{"formula": "amorphous SiO2/HfO2 with a mixed-oxide dipole layer (75% Be, 25% Ge)", "xc": "ML-r2SCAN meta-GGA", "remark": "a learned potential made the glass; this method failed a lab check; the HfO2 is largely crystalline", "change in threshold voltage [V]": 0.133}